Machine-learning estimates, not calculations

Task: estimate the ML-estimated DFT-HSE06 result for I on O's site next to interstitial F in monoclinic HfO2 [P21/c].
Answer: E_b for I_{O}^{•••} + F_{i}′ ⇌ (I_{O}-F_{i})^{••} (> 0 is attractive) 2.09 eV

Task: estimate the ML-estimated DFT-HSE06 result for interstitial Na adjacent to a Ga vacancy in wurtzite GaN.
Answer: E_b for Fermi level in the middle of the gap (> 0 is attractive) 2.34 eV

Task: estimate the ML-estimated DFT-HSE06 result for substitutional Se on the Si site adjacent to substitutional Mg on the Si site in 4H-SiC.
Answer: E_b for neutral defects (> 0 is attractive) 4.31 eV

Task: estimate the ML-estimated DFT-HSE06 result for interstitial Be adjacent to Al at a substitutional site in diamond cubic Si [Fd-3m, No. 227].
Answer: E_b for Al_{Si}′ + Be_{i}^{×} ⇌ (Al_{Si}-Be_{i})′ (> 0 is attractive) 0.19 eV

Q: What does ML-predicted DFT-HSE06 give for substitutional Ti on the Zr site adjacent to substitutional N on the O site in ordered Hf0.5Zr0.5O2 [Pc, No. 7] (modeled as an ordered alloy)?
A: The E_b for N_{O}′ + Ti_{Zr}′′ ⇌ (N_{O}-Ti_{Zr})′′′ (> 0 is attractive) is -0.54 eV.

Q: What does ML-estimated DFT-HSE06 give for interstitial Li adjacent to substitutional Ti on the Si site in β-Si3N4 [P6_3/m, No. 176]?
A: The E_b for Ti_{Si}^{×} + Li_{i}^{•} ⇌ (Ti_{Si}-Li_{i})^{•} (> 0 is attractive) is 0.18 eV.

Task: estimate the ML-DFT-HSE06 result for substitutional Sn on the Al site adjacent to substitutional Si on the Al site in wurtzite AlN.
Answer: E_b for Si_{Al}^{•} + Sn_{Al}′ ⇌ (Si_{Al}-Sn_{Al})^{×} (> 0 is attractive) 0.81 eV

Q: What does ML-estimated DFT-HSE06 give for an O vacancy adjacent to substitutional Cd on the In site in InGaZnO4 [P2/m, No. 10] (modeled as an ordered alloy)?
A: The E_b for Cd_{In}′ + V_{O}^{×} ⇌ (Cd_{In}-V_{O})′ (> 0 is attractive) is 0.34 eV.